Estimated by a model fitted to DFT

1. bcc W(110)/tetragonal MoO$_{2}$(101) junction: ML-r2SCAN+rVV10 work of separation 3.41 J/m²
2. Cu$_{3}$Au(100)/YNi$_{2}$(111) junction: ML-r2SCAN+rVV10 work of separation 3.49 J/m²
3. P212121 BeO2H2(001) on I4/mmm Cs2HgO2(001): ML-r2SCAN+rVV10 work of separation 0.52 J/m²
4. Nb$_{3}$Si(100)/Pd$_{7}$Se$_{4}$(100) junction: ML-r2SCAN+rVV10 work of separation 4.19 J/m²
5. Cmcm YSi(001) on P4/nmm SrHBr(001): ML-r2SCAN+rVV10 (remark: this method failed a lab check: work of separation) work of separation 0.39 J/m²
6. VNi$_{3}$(112)/LaCu$_{2}$(10-10) junction: ML-r2SCAN+rVV10 work of separation 3.36 J/m²
7. NiSi$_{2}$(110)/Sr$_{2}$SnS$_{4}$(100) junction: ML-r2SCAN+rVV10 (remark: this method failed a lab check: work of separation) work of separation 0.53 J/m²
8. Cmcm NbB(001) on R-3m AgScO2(0001): ML-r2SCAN+rVV10 (remark: this method failed a lab check: work of separation) work of separation 2.35 J/m²
9. Sn(100)/ZrPtGe(100) junction: ML-r2SCAN+rVV10 work of separation 2.82 J/m²
10. Cr(100)/LaH$_{2}$(111) junction: ML-r2SCAN+rVV10 work of separation 1.37 J/m²
11. NbP(001)/CaAg(001) junction: ML-r2SCAN+rVV10 work of separation 2.26 J/m²
12. Au(111)/ZrC(110) stack: ML-r2SCAN+rVV10 (remark: this method has passed no lab check, and failed one on pairs that react) work of separation 2.97 J/m²
13. CuZn(110)/ZnF$_{2}$(110) stack: ML-r2SCAN+rVV10 (remark: this method failed a lab check: a work of adhesion's change between two substrates) work of separation 0.6 J/m²
14. LiGa(111)/Rb$_{2}$PbCl$_{6}$(111) junction: ML-r2SCAN+rVV10 (remark: this method failed a lab check: work of separation) work of separation 2.01 J/m²
15. V$_{3}$B$_{2}$(201)/Ca$_{3}$WO$_{6}$(010) junction: ML-r2SCAN+rVV10 (remark: this method failed a lab check: work of separation) work of separation 2.58 J/m²
16. IrGe(001)/Ta$_{2}$C(01-11) junction: ML-r2SCAN+rVV10 work of separation 3.63 J/m²